At the ML-r2SCAN+rVV10 level, Tl2Cu2Zr3S8 in P63/mcm (for T = 300 K) shows a κ_lat without phonon-isotope scattering of 1.2 W/mK.
According to ML-HSE06 with spin–orbit coupling, the junction between InAs and GaAs1−xSbx (x = 0.4375), strained to ZnTe (001) (remark: this method failed a lab check) has a conduction-band edge of GaAs0.5625Sb0.4375 above that of InAs of 0.4 eV.
At the ML-r2SCAN+rVV10 level, amorphous Si0.698C0.302:H (47 at.% H, 2.379 g/cm3) (remark: a learned potential made the glass) shows an energy of formation of 0.1 eV atom⁻¹.
According to ML-r2SCAN, Y3GaTe2 in Fddd has a predicted electronic band gap of 0.0 eV.
At the ML-r2SCAN level, the (001) surface of TiVCu4Zn2 in P4/mmm shows an E_surf of 2.0 J/m².
At the ML-r2SCAN level, Mn5Ga3 in P63/mcm (remark: without LO-TO splitting) shows a highest optical phonon frequency at Γ of 286 cm^-1.
According to ML-r2SCAN+rVV10 with HSE06 band edges, an Au(111)/RuAs2(101) Schottky contact (remark: this method failed a lab check) has an n-SBH of 0.5 eV.
According to ML-r2SCAN, PrAuLi11 in C2/m (remark: 4f levels left out) has a predicted electronic band gap of 0.0 eV.